Machine-learning estimates, not calculations

## wurtzite AlN (space group P6_3mc), Be_Al–Sc_Al
ML-predicted DFT-HSE06 results
binding energy for (Be_Al–Sc_Al) (q = 0) from Be_Al (q = 0) + Sc_Al (q = 0) (isolated defects minus complex): 0.12 eV

## CuAu-I ordered In0.5Ga0.5As, B_In–Sr_In, ordered alloy
ML-predicted DFT-HSE06 results
binding energy for (B_In–Sr_In) (q = -1) from B_In (q = 0) + Sr_In (q = -1) (isolated defects minus complex): 0.29 eV

## ferroelectric orthorhombic HfO2, Cu_i–Ni_i
surrogate DFT-HSE06 results
binding energy for (Cu_i–Ni_i) (q = +6) from Cu_i (q = +2) + Ni_i (q = +4) (isolated defects minus complex): -1.19 eV

## zinc-blende AlAs, Be_Al–Mg_Al
estimated DFT-HSE06 results
binding energy for neutral pair from neutral constituents (isolated defects minus complex): -0.35 eV

## zinc-blende CdTe (space group F-43m), Be on Cd's site next to P on Te's site
estimated DFT-HSE06 results
binding energy for Fermi level at the valence band maximum (isolated defects minus complex): 0.11 eV

## 4H-SiC (space group P6_3mc), Bi_C–V_C
ML-estimated DFT-HSE06 results
binding energy for neutral pair from neutral constituents (isolated defects minus complex): 3.01 eV

## zinc-blende GaAs, Nb_Ga–Cl_i
estimated DFT-HSE06 results
binding energy for (Nb_Ga–Cl_i) (q = +2) from Nb_Ga (q = +1) + Cl_i (q = +1) (isolated defects minus complex): 0.28 eV

## sapphire (Al2O3), Fe_Al–W_Al
ML-DFT-HSE06 results
binding energy for Fermi level at the valence band maximum (isolated defects minus complex): -1.7 eV

## C (space group Fd-3m), interstitial Cu next to interstitial vanadium (V, which isn't a vacancy)
ML-estimated DFT-HSE06 results
binding energy for (Cu_i–vanadium_i) (q = +2) from Cu_i (q = +1) + vanadium_i (q = +1) (isolated defects minus complex): 0.36 eV

## cubic GaSb, Al_Ga–N_Sb
surrogate DFT-HSE06 results
binding energy for neutral pair from neutral constituents (isolated defects minus complex): 0.31 eV

## beta-Ga2O3, C_O–Y_Ga
surrogate DFT-HSE06 results
binding energy for (C_O–Y_Ga) (q = +3) from C_O (q = +3) + Y_Ga (q = 0) (isolated defects minus complex): 0.01 eV

## zinc-blende BN, Re_B–Ti_B
estimated DFT-HSE06 results
binding energy for Fermi level at the valence band maximum (isolated defects minus complex): -1.18 eV

## alpha-SnO (space group P4/nmm), Te on O's site next to interstitial Li
surrogate DFT-HSE06 results
binding energy for neutral pair from neutral constituents (isolated defects minus complex): 0.25 eV

## alpha-quartz SiO2 (space group P3221), interstitial Na next to interstitial O
surrogate DFT-HSE06 results
binding energy for neutral pair from neutral constituents (isolated defects minus complex): 4.86 eV

## diamond cubic Si (space group Fd-3m), interstitial Cl next to interstitial F
ML-estimated DFT-HSE06 results
binding energy for (Cl_i–F_i) (q = 0) from Cl_i (q = +1) + F_i (q = -1) (isolated defects minus complex): 1.34 eV

## bixbyite Sc2O3, Ti_Sc–Zr_Sc
ML-estimated DFT-HSE06 results
binding energy for (Ti_Sc–Zr_Sc) (q = +2) from Ti_Sc (q = +1) + Zr_Sc (q = +1) (isolated defects minus complex): -0.15 eV